A fitted model's guesses for materials that may not exist.

crystal; space group; case; method; remark; result
C7H9BO3(010); P21/c; -; ML-DFT-r2SCAN; -; surface energy 0.07 J/m2
a-Ti–Zr–Ba–O (22 at.% Ti, 10.5 at.% Zr, 1.4 at.% Ba and 66.2 at.% O); -; -; ML-r²SCAN+rVV10; a learned potential made the glass; formation energy -3.44 eV/atom
Zn7Cd4As4Se5; R-3m; -; ML-G0W0 with spin-orbit coupling; -; predicted band gap 0.80 eV
amorphous Cu70Si22Sr8 oxide; -; -; ML-r²SCAN+rVV10; a learned potential made the glass; density 4.59 g/cm³
Ba3Sr3Zn4Te9S; C2/c; -; ML-DFT-r2SCAN; -; mean electron effective mass 0.45 m_e
LaSc3; P-6m2; -; ML-DFT-r2SCAN; -; plasma frequency 2.57 eV
KYb(BH4)4; C2/c; -; ML-DFT-HSE06; -; predicted band gap 4.52 eV
CaAlInBi2O7; Amm2; -; ML-DFT-r2SCAN; -; shear modulus 50 GPa
Pd; Fm-3m; dilute As solute; ML-DFT-r2SCAN; -; heat of solution from its element -0.95 eV
CaGa2As2; R-3m; -; ML-DFT-r2SCAN; -; static dielectric constant 18.0
Sr7Ti(BO3)6; R-3; -; ML-DFT-r2SCAN; -; predicted band gap 3.16 eV
PtCu2Ag5; P4/mmm; -; ML-DFT-r2SCAN; -; plasma frequency 6.95 eV
Cu; Fm-3m; dilute Ba solute; ML-DFT-r2SCAN; -; heat of solution from its element 4.31 eV
Sr2Pt3Zn4Ga; P-62m; -; ML-DFT-r2SCAN; -; formation energy -0.67 eV/atom
tin(100)/calcium fluoride (110) (fluorite type); -; -; ML-r²SCAN+rVV10; this method failed a lab check; work of separation 0.33 J/m²
junction between K0.5Ag0.5TaO3 and LaAl0.25Lu0.75O3 (substrate: LSAT(001)); -; -; an ML model of a dielectric-dependent hybrid + SOC; this method failed a lab check; hole barrier from the first layer into the second -0.23 eV
KGdF4; Pnma; T = 300 K; ML-DFT-r2SCAN; -; isotopically pure lattice thermal conductivity 2.32 W/(m K)
CaCO3(110); I41/a; -; ML-DFT-r2SCAN; -; surface energy 0.65 J/m2
La3AlSe6; Cmc21; N_Se; an ML model of the study of a defect (r²SCAN, against HSE06's band edges, with one trapped carrier's self-interaction removed); further charges may be stable; defect's formation energy in mid-gap, under the growth that favours it 1.98 eV
crystalline TaAlC2/a-HfO2; -; -; ML-DFT-r2SCAN; "a learned potential made the glass; this method failed a lab check"; effective work function 4.41 eV
junction between β-Al0.5Ga1.5O3 and β-Al0.5In0.5GaO3 (substrate: β-AlGaO3(001)); -; -; an ML model of a dielectric-dependent hybrid + SOC; this method failed a lab check; hole barrier from the first layer into the second -0.31 eV
Sm3Au3Bi4; I-43d; Pb on Bi's site; ML-r²SCAN+rVV10 with HSE06 band edges; "further charges may be stable; 4f levels left out"; transition level above valence band (0/-1) 0.00 eV
P-3m1 Sb2Te(0001) on R-3m Ba3P2O8(0001); -; -; ML-r²SCAN+rVV10 with HSE06 band edges; this method failed a lab check; electron barrier 5.36 eV
Hf2Sc3Te; P-6; -; ML-DFT-r2SCAN; -; shear modulus 45.6 GPa